Estimates for ideal, clean interfaces

{"compound": "tetragonal Hf3Te2(001) deposited on tetragonal FePt(100)", "method": "surrogate r²SCAN+rVV10", "W_sep [J/m²]": 1.44}
{"compound": "P-3m1 NiTe2(0001) on P63mc ZnO(0001)B", "method": "surrogate r²SCAN+rVV10", "remark": "this method failed a lab check: work of separation", "W_sep [J/m²]": 0.69}
{"compound": "Imma BaAg2(121) on P213 CoSi(100)", "method": "surrogate r²SCAN+rVV10", "W_sep [J/m²]": 2.02}
{"compound": "orthorhombic IrSi(101) deposited on rhombohedral ScCl3(0001)", "method": "surrogate r²SCAN+rVV10", "remark": "this method failed a lab check: work of separation", "W_sep [J/m²]": 0.27}
{"compound": "cubic HfN(100) deposited on tetragonal Ca4As2O(001)", "method": "surrogate r²SCAN+rVV10", "remark": "this method failed a lab check: work of separation", "W_sep [J/m²]": 0.87}
{"compound": "TiO2(101) (P4_2/mnm) deposited on orthorhombic MgB4(001)", "method": "surrogate r²SCAN+rVV10", "W_sep [J/m²]": 2.34}
{"compound": "cubic ZrB12(100) deposited on cubic CaO(100)", "method": "surrogate r²SCAN+rVV10", "remark": "this method failed a lab check: work of separation", "W_sep [J/m²]": 1.28}
{"compound": "Fm-3m Al(100) on Pm-3m FeRh(100)", "method": "surrogate r²SCAN+rVV10", "W_sep [J/m²]": 3.73}